According to ML-hybrid DFT (HSE06), hexagonal InGdO<sub>3</sub> has an optical permittivity ε<sub>opt</sub> of 3.94.